Estimates for ideal, clean interfaces

At the ML-estimated r²SCAN+rVV10 level, Al(100)/Co2Al9(001) shows an ideal work of separation (W_sep) of 2.69 J/m^2.
At the ML-estimated r²SCAN+rVV10 level, ZrPtGe(100)/Mo3B2(100) shows an ideal work of separation (W_sep) of 4.13 J/m^2.